Rough figures, taken from calculations and perturbed at random

According to approximate HSE06, diffusing La interstitials carrying total charge +3 in WSe2 (bulk 2H) (remark: r2SCAN's barrier changed by -0.38 eV from the smaller supercell to the larger, so it may not be converged in the cell's size) has a rate-limiting migration barrier (within the (0 0 1) plane) of 1.54 eV.

At the approximate HSE06 level, the N_O-Li_i complex in monoclinic HfO2 (remark: some electrons of N_O–Li_i(-2) may be the host's own) shows a E(0/-2) − E_VBM of 5.68 eV.

At the approximate HSE06 level, As on Ga's site next to Si on Ga's site in zinc-blende GaAs (F-43m) (remark: the host may rearrange around As_Ga–Si_Ga(-1); at or just beyond a band edge in HSE06) shows a transition level below conduction band (+1/-1) of 0.01 eV.

According to approximate HSE06, the Ga vacancy next to a missing P atom in zinc-blende GaP (remark: v_Ga can rearrange into a lower defect; v_P can rearrange into a lower defect) has a binding energy for E_F pinned at mid-gap of 2.12 eV.

According to approximate HSE06, a nearest-neighbor pair of a H atom at an interstitial site and a H interstitial in rhombohedral perovskite LaAlO3 has a binding energy (positive if they attract) (H_i(+1) + H_i(+1) → H_i–H_i(+2)) of -0.14 eV.

At the approximate HSE06 level, the nearest-neighbour pair of a single O interstitial and the W_Hf substitutional defect in Hf0.5Zr0.5O2 in hafnia's polar orthorhombic form, with Hf and Zr in alternate (001) planes shows a fixed-charge binding energy for W_Hf(0) + O_i(-2) → W_Hf–O_i(-2) of 0.18 eV.

At the approximate HSE06 level, C on N's site next to S on N's site in wurtzite GaN (P63mc) shows a +1/0 level relative to the VBM of 0.97 eV.

According to approximate r2SCAN, interstitial H diffusion in Nb (Im-3m) (bcc) has an energy barrier for diffusion (excluding formation) (in all three dimensions) of 0.02 eV.

At the approximate HSE06 level, Ge on Al's site next to O on N's site in wurtzite AlN shows a location of ε(0/-2) above the valence band edge of 5.98 eV.

At the approximate HSE06 level, a vacancy of In next to a vacancy of O in crystalline InGaZnO4, with Ga and Zn ordered in rows (remark: the host may rearrange around v_In(0)) shows a binding energy with pair and constituents neutral of 4.35 eV.

At the approximate HSE06 level, a single Mg atom replacing In and a single Sn atom replacing In side by side in bixbyite In2O3 shows a ε(+1/0) above the valence band maximum of 0.35 eV.

According to approximate HSE06, Zn on Si's site next to interstitial O in silicon has a defect-pair binding energy for Zn_Si(0) + O_i(0) → Zn_Si–O_i(0) of 0.82 eV.

At the approximate HSE06 level, a nearest-neighbor pair of a H atom at an interstitial site and Hf at a Si site in α-quartz SiO2 shows a binding energy, neutral complex from neutral partners of -0.19 eV.

At the approximate HSE06 level, the nearest-neighbour pair of Mg occupying one Si site and substitutional O on the N site in β-Si3N4 shows a fixed-charge binding energy for Mg_Si(-1) + O_N(+1) → Mg_Si–O_N(0) of 1.85 eV.

According to approximate HSE06, P on Si's site next to a vacancy of Hf in HfSiO4 (I41/amd) (remark: P_Si–v_Hf(-5) may not be converged; P_Si–v_Hf can rearrange into a lower defect) has a transition level above valence band (-3/-5) of 6.52 eV.

At the approximate r2SCAN level, Au_int in the +1 charge state in ZrSiO4 (zircon-type) shows a migration energy (along [0 0 1]) of 0.51 eV.